# Neural-network predictions for materials that may not exist (not first-principles results)

We ran ML-r²SCAN with HSE06 band edges on the CaAu5/AlN(000-1) metal-semiconductor junction (remark: this method failed a lab check) and found that its electron barrier is 2.54 eV.
We ran ML-r²SCAN with HSE06 band edges on interstitial H in Sr2Sn [Pnma] (remark: further charges may be stable) and found that its transition level above valence band (0/-1) is 0.25 eV.
When a neutral O vacancy in GeReO4 [Cmmm] (O-rich) is calculated with ML-r2SCAN, the formation energy is 4.50 eV.
When S on Ga's site in Sm3GaS6 [Cmc21] is calculated with ML-r²SCAN with HSE06 band edges (remark: further charges may be stable; 4f levels left out), the transition level above valence band (+1/0) is 0.93 eV.